Surrogate-model predictions

Q: What does ML-predicted r²SCAN+rVV10 give for a hexagonal NiSb (101̄0)/monoclinic Zn₂V₂O₇ (110) stack (remark: this method failed a lab check: work of separation)?
A: The ideal work of separation is 0.4 J/m².

Task: estimate the ML-predicted r²SCAN+rVV10 result for P6/mmm AlB2(0001) on I-42d AgInTe2(110) (remark: this method failed a lab check: work of separation).
Answer: ideal work of separation 0.8 J/m²

Task: estimate the ML-predicted r²SCAN+rVV10 result for a cubic YH₂ (111)/rhombohedral CrBr₃ (0001) stack (remark: this method failed a lab check: work of separation).
Answer: ideal work of separation 0.6 J/m²

Task: estimate the ML-predicted r²SCAN+rVV10 result for a tetragonal Zr₃Ge (100)/cubic PaIr₃ (100) stack.
Answer: ideal work of separation 5.2 J/m²

Task: estimate the ML-predicted r²SCAN+rVV10 result for a cubic TiRe (100)/cubic AuZn (110) stack.
Answer: ideal work of separation 3.5 J/m²

Task: estimate the ML-predicted r²SCAN+rVV10 result for P63/mmc NiSb(10-10) on I41md NbP(001).
Answer: ideal work of separation 2.6 J/m²

Task: estimate the ML-predicted r²SCAN+rVV10 result for a cubic SrTl (110)/cubic Co₂MnAl (110) stack.
Answer: ideal work of separation 2.3 J/m²

Q: What does ML-predicted r²SCAN+rVV10 give for I4/m Ga2Te5(100) on P-3m1 MgBr2(0001)?
A: The ideal work of separation is 0.2 J/m².

Q: What does ML-predicted r²SCAN+rVV10 give for an orthorhombic NiGe (001)/trigonal CaCd₂As₂ (101̄1) stack (remark: this method failed a lab check: work of separation)?
A: The ideal work of separation is 1.1 J/m².

Task: estimate the ML-predicted r²SCAN+rVV10 result for a cubic ThN (100)/hexagonal La (0001) stack.
Answer: ideal work of separation 2 J/m²

Q: What does ML-predicted r²SCAN+rVV10 give for a hexagonal Tc (101̄0)/hexagonal Ti₂AlN (101̄0) stack?
A: The ideal work of separation is 2.9 J/m².

Q: What does ML-predicted r²SCAN+rVV10 give for a cubic CoAl (100)/tetragonal TaAs (001) stack?
A: The ideal work of separation is 5.8 J/m².

Task: estimate the ML-predicted r²SCAN+rVV10 result for a cubic InTe (111)/cubic FeNi₃ (111) stack.
Answer: ideal work of separation 2 J/m²

Q: What does ML-predicted r²SCAN+rVV10 give for P63/mmc Ti2AlC(0001) on Fm-3m InTe(111)?
A: The ideal work of separation is 2.8 J/m².

Q: What does ML-predicted r²SCAN+rVV10 give for a cubic Si (110)/monoclinic Cu₂GeSe₃ (010) stack?
A: The ideal work of separation is 2.1 J/m².

Task: estimate the ML-predicted r²SCAN+rVV10 result for Pnnm Pd2B(010) on P63/mcm Sc5Si3(10-10).
Answer: ideal work of separation 3.7 J/m²

Task: estimate the ML-predicted r²SCAN+rVV10 result for a cubic V₃Ge (110)/cubic Ag₂MoO₄ (110) stack (remark: this method failed a lab check: work of separation).
Answer: ideal work of separation 3.6 J/m²

Q: What does ML-predicted r²SCAN+rVV10 give for a hexagonal ThNi₂ (101̄0)/cubic ZrC (100) stack?
A: The ideal work of separation is 3.1 J/m².

Task: estimate the ML-predicted r²SCAN+rVV10 result for a cubic HfO₂ (111)/orthorhombic OsSb₂ (110) stack.
Answer: ideal work of separation 0.5 J/m²

Q: What does ML-predicted r²SCAN+rVV10 give for a hexagonal Ru₇B₃ (112̄0)/orthorhombic BaPd (010) stack?
A: The ideal work of separation is 2.4 J/m².

Q: What does ML-predicted r²SCAN+rVV10 give for Ibam SiS2(110) on Pnma CuSbS2(001)?
A: The ideal work of separation is 0.2 J/m².

Task: estimate the ML-predicted r²SCAN+rVV10 result for a cubic CsPbBr₃ (110)/tetragonal CuGaS₂ (101) stack.
Answer: ideal work of separation 0.5 J/m²

Q: What does ML-predicted r²SCAN+rVV10 give for a TiSi₂ (010) [Fddd]/rhombohedral B₁₃C₂ (0001) stack?
A: The ideal work of separation is 3.5 J/m².

Q: What does ML-predicted r²SCAN+rVV10 give for Ccce AuSn4(010) on Fm-3m PmPo(100)?
A: The ideal work of separation is 1.1 J/m².

Task: estimate the ML-predicted r²SCAN+rVV10 result for a hexagonal TiB₂ (0001)/cubic Cu (110) stack.
Answer: ideal work of separation 4.3 J/m²

Q: What does ML-predicted r²SCAN+rVV10 give for a cubic PrMg (100)/tetragonal BaO₂ (001) stack (remark: this method failed a lab check: work of separation)?
A: The ideal work of separation is 6.4 J/m².

Task: estimate the ML-predicted r²SCAN+rVV10 result for a cubic LaSe (100)/orthorhombic Ba₂In₂O₅ (100) stack (remark: this method failed a lab check: work of separation).
Answer: ideal work of separation 3 J/m²

Task: estimate the ML-predicted r²SCAN+rVV10 result for a hexagonal AuSn (0001)/rhombohedral Cr₂O₃ (0001) stack (remark: this method failed a lab check: work of separation).
Answer: ideal work of separation 1.4 J/m²

Task: estimate the ML-predicted r²SCAN+rVV10 result for a cubic YZn (100)/cubic Cu₃Au (100) stack.
Answer: ideal work of separation 3.7 J/m²

Task: estimate the ML-predicted r²SCAN+rVV10 result for a cubic Au (100)/orthorhombic CsS (011) stack (remark: this method failed a lab check: work of separation).
Answer: ideal work of separation 0.5 J/m²

Task: estimate the ML-predicted r²SCAN+rVV10 result for a cubic TiRu (100)/cubic TmNiSb (100) stack (remark: this method failed a lab check: work of separation).
Answer: ideal work of separation 3.3 J/m²

Task: estimate the ML-predicted r²SCAN+rVV10 result for a cubic NbN (100)/cubic ZnS (100) stack (remark: this method failed a lab check: work of separation).
Answer: ideal work of separation 0.9 J/m²